| Crystal | Space group | System | Functional | Remark | Result |
|---|---|---|---|---|---|
| V-ended aluminium diboride-structured VB<sub>2</sub>(0001) with a CuAu(101) overlayer | - | - | ML-r²SCAN+rVV10 | this method failed a lab check | work of separation 4.06 J/m² |
| Ni<sub>50</sub>Co<sub>44</sub>Si<sub>6</sub> glass (at.%) | - | - | ML-r2SCAN | a learned potential made the glass | formation energy 0.03 eV/atom |
| O-terminated diamond(110) contacted by Hf<sub>3</sub>Si<sub>2</sub> | - | - | ML-r²SCAN with HSE06 band edges | this method failed a lab check | electron barrier 3.05 eV |
| amorphous C41H43Si11B5 at 2.327 g/cm³ | - | - | ML-r²SCAN+rVV10 | a learned potential made the glass | formation energy 0.14 eV/atom |
| trigonal ZnPtCrO<sub>6</sub> | No. 163 | - | ML-r2SCAN | - | bulk modulus 159 GPa |
| Ce8Bi2MgO20 | C2 | - | ML-r²SCAN+U | - | formation energy -3.25 eV/atom |
| orthorhombic Sr<sub>5</sub>Mg<sub>10</sub>As<sub>6</sub>O<sub>6</sub> | No. 46 | neutral vacant O site (Va<sub>O</sub>), O-rich | ML-r2SCAN | - | formation energy 6.58 eV |
| antifluorite-structured Li<sub>2</sub>O(111) with an Y(0001) overlayer | - | - | ML-r²SCAN+rVV10 | this method failed a lab check | work of separation 0.68 J/m² |
| orthorhombic KMo<sub>2</sub>O<sub>5</sub> | No. 71 | (010) surface plane | ML-r²SCAN+rVV10 | - | surface energy 0.59 J/m2 |
| In<sub>0.1875</sub>Ga<sub>0.8125</sub>As<sub>0.1875</sub>Sb<sub>0.8125</sub>/Al<sub>x</sub>Ga<sub>1−x</sub>Sb (x = 0.875) interface, pseudomorphic on GaSb(110) | - | - | ML-HSE06+SOC | this method failed a lab check | hole barrier from the first layer into the second 0.30 eV |
| Ir3Re on amorphous SiO2 | - | - | ML-r2SCAN | a learned potential made the glass; this method failed a lab check | effective work function 4.76 eV |
| a-SiO<sub>2</sub>/a-HfO<sub>2</sub> interface with Nb–Ga oxide interlayer (cation ratio 75:25) | - | - | ML-r2SCAN | a learned potential made the glass; this method failed a lab check; the HfO2 is largely crystalline | threshold shift -0.093 V |
| β-AlGaO<sub>3</sub>/β-Al<sub>0.5</sub>In<sub>0.25</sub>Ga<sub>1.25</sub>O<sub>3</sub> interface, pseudomorphic on β-AlIn<sub>0.25</sub>Ga<sub>0.75</sub>O<sub>3</sub>(−201) | - | - | an ML model of a dielectric-dependent hybrid+SOC | this method failed a lab check | hole barrier from the first layer into the second -0.37 eV |
| monoclinic Tl<sub>3</sub>PaV<sub>2</sub>Se<sub>6</sub> | No. 12 | - | ML-r²SCAN+rVV10 | without LO-TO splitting | highest zone-center phonon 228 cm-1 |
| Nb<sub>2</sub>O<sub>5</sub>–Y<sub>2</sub>O<sub>3</sub>–WO<sub>3</sub>–SiO<sub>2</sub> glass (50 mol% Nb<sub>2</sub>O<sub>5</sub>, 25.4 mol% Y<sub>2</sub>O<sub>3</sub>, 15.8 mol% WO<sub>3</sub>, 8.8 mol% SiO<sub>2</sub>) | - | - | ML-r²SCAN+rVV10 | a learned potential made the glass | formation energy -3.08 eV/atom |
| InAs<sub>1−x</sub>P<sub>x</sub> (x = 0.5)/GaAs interface, pseudomorphic on InSb(001) | - | - | ML-HSE06+SOC | this method failed a lab check | electron barrier from the first layer into the second -0.22 eV |
| orthorhombic Ge<sub>4</sub>Se<sub>3</sub>O | No. 31 | - | ML-r2SCAN | - | hole mass 0.42 m_e |
| cubic Ca<sub>12</sub>Al<sub>3</sub>SnRh | No. 225 | - | ML-r2SCAN | - | shear modulus 20.1 GPa |
| monoclinic Ag<sub>3</sub>GeTe<sub>3</sub> | No. 14 | (10-1) surface plane | ML-r2SCAN | - | surface energy 0.18 J/m2 |
| film of monoclinic Ta<sub>2</sub>O<sub>5</sub>(110) on monoclinic Nb<sub>2</sub>O<sub>5</sub>(100), fit 2 | - | - | ML-r²SCAN+rVV10 with HSE06 band edges | - | valence offset (film less substrate) 0.58 eV |
| monoclinic Rb<sub>3</sub>CoF<sub>6</sub> | No. 12 | - | ML-r²SCAN+U | - | predicted band gap 2.60 eV |
| tetragonal GaSiO<sub>3</sub> | No. 88 | - | ML-r2SCAN | - | predicted band gap 3.74 eV |
| Cu2NiSbS4 | I-42m | (101) surface | ML-r2SCAN | - | work function 5.30 eV |
| NbPO2(AsO4)2 | P4/n | - | ML-HSE06 | - | predicted band gap 4.82 eV |